{"formula": "Ca2GaNbN4", "sg": "I-4, tetragonal", "case": "temperature: 300 K", "xc": "ML-DFT-r2SCAN", "lattice thermal conductivity [W/(m K)]": 9}